Surrogate-model predictions

ML-estimated r2SCAN+rVV10 run on cubic PbTiO3(100) on top of hexagonal Si3N4(10-10) finished: work of separation = 2.68 J/m²
ML-estimated r2SCAN+rVV10 run on orthorhombic YSi(001) on top of cubic ZnSe(111)A (remark: this method failed a lab check: work of separation) finished: work of separation = 1.25 J/m²
ML-estimated r2SCAN+rVV10 run on cubic Ta(100) on top of rhombohedral CaGa2As2(11-20) (remark: this method failed a lab check: work of separation) finished: work of separation = 2.64 J/m²
ML-estimated r2SCAN+rVV10 run on orthorhombic Co2Si(001) on top of cubic Pt(100) finished: work of separation = 4.56 J/m²
ML-estimated r2SCAN+rVV10 run on hexagonal Nb3Te4(10-10) on top of cubic YRh2(110) finished: work of separation = 2.27 J/m²
ML-estimated r2SCAN+rVV10 run on Pm-3m ThRh3(100) on Fm-3m LaS(100) finished: work of separation = 2.97 J/m²
ML-estimated r2SCAN+rVV10 run on cubic ScSe(100) on top of hexagonal Co(10-11) finished: work of separation = 2.13 J/m²
ML-estimated r2SCAN+rVV10 run on cubic Rb2Se(110) on top of tetragonal CuBSe2(101) finished: work of separation = 0.75 J/m²
ML-estimated r2SCAN+rVV10 run on Cmcm BaPd(111) on I4/m Ti5Te4(100) finished: work of separation = 0.88 J/m²
ML-estimated r2SCAN+rVV10 run on Pnma Ir2Si(100) on F-43m GaAs(100) (remark: this method failed a lab check: work of separation) finished: work of separation = 2.9 J/m²
ML-estimated r2SCAN+rVV10 run on hexagonal WC(10-11) on top of tetragonal BiOCl(001) (remark: this method failed a lab check: work of separation) finished: work of separation = 0.94 J/m²
ML-estimated r2SCAN+rVV10 run on P-3m1 ZrTe2(0001) on P212121 GeF2(101) (remark: this method failed a lab check: work of separation) finished: work of separation = 0.19 J/m²
ML-estimated r2SCAN+rVV10 run on Ca-terminated orthorhombic perovskite-structured CaTiO3(010)/Au(111) interface (remark: this method failed a lab check: a work of adhesion's change between two substrates) finished: work of separation = 0.89 J/m²
ML-estimated r2SCAN+rVV10 run on P6/mmm MgB2(10-10) on I41/amd Sn(101) finished: work of separation = 2.34 J/m²
ML-estimated r2SCAN+rVV10 run on cubic LaPb3(111) on top of cubic VH2(111) finished: work of separation = 1.29 J/m²
ML-estimated r2SCAN+rVV10 run on B-terminated aluminium diboride-structured YB2(0001)/Ce(001) interface (remark: this method has passed no lab check, and failed one on pairs that react) finished: work of separation = 5.86 J/m²
ML-estimated r2SCAN+rVV10 run on cubic Cu(100) on top of hexagonal Mg(10-11) finished: work of separation = 2.42 J/m²
ML-estimated r2SCAN+rVV10 run on tetragonal MoSi2(001) on top of tetragonal AgLaOS(001) (remark: this method failed a lab check: work of separation) finished: work of separation = 1.74 J/m²
ML-estimated r2SCAN+rVV10 run on P3121 IrGe4(0001) on C2/m Ni3Sn4(100) finished: work of separation = 2.63 J/m²
ML-estimated r2SCAN+rVV10 run on tetragonal TaRu(101) on top of orthorhombic YGe(001) finished: work of separation = 2.62 J/m²
ML-estimated r2SCAN+rVV10 run on tetragonal Si3Ge(110) [diamond structure (100)] on top of tetragonal BaTiO3(100) finished: work of separation = 1.92 J/m²
ML-estimated r2SCAN+rVV10 run on Pnma ScAlO3(001) on R-3c RhF3(01-12) finished: work of separation = 2.16 J/m²
ML-estimated r2SCAN+rVV10 run on cubic Mo3Si(100) on top of cubic RuSi(110) (remark: this method failed a lab check: work of separation) finished: work of separation = 4.54 J/m²
ML-estimated r2SCAN+rVV10 run on monoclinic Ta2Te3(20-1) on top of rhombohedral Bi2Se3(0001) (remark: this method failed a lab check: work of separation) finished: work of separation = 0.23 J/m²
ML-estimated r2SCAN+rVV10 run on B-terminated aluminium diboride-structured HfB2(0001)/Sr(111) interface (remark: this method has passed no lab check, and failed one on pairs that react) finished: work of separation = 3.23 J/m²
ML-estimated r2SCAN+rVV10 run on Fddd TiGe2(010) on Cmcm MgTi2O5(001) (remark: this method failed a lab check: work of separation) finished: work of separation = 0.82 J/m²
ML-estimated r2SCAN+rVV10 run on cubic Ir(111) on top of orthorhombic Cu3Ge(100) finished: work of separation = 4.17 J/m²
ML-estimated r2SCAN+rVV10 run on cubic HoTe(100) on top of tetragonal La2O2Te(103) (remark: this method failed a lab check: work of separation) finished: work of separation = 0.97 J/m²
ML-estimated r2SCAN+rVV10 run on tetragonal CdSnAs2(100) on top of cubic CsAu(100) finished: work of separation = 1.01 J/m²
ML-estimated r2SCAN+rVV10 run on orthorhombic BeAl2O4(100) on top of tetragonal AgAlSe2(110) finished: work of separation = 1.96 J/m²
ML-estimated r2SCAN+rVV10 run on cubic TmTl(111) on top of cubic CsH(100) (remark: this method failed a lab check: work of separation) finished: work of separation = 0.77 J/m²
ML-estimated r2SCAN+rVV10 run on orthorhombic Ir2Si(001) on top of tetragonal Ag2ZnSnS4(103) (remark: this method failed a lab check: work of separation) finished: work of separation = 2.12 J/m²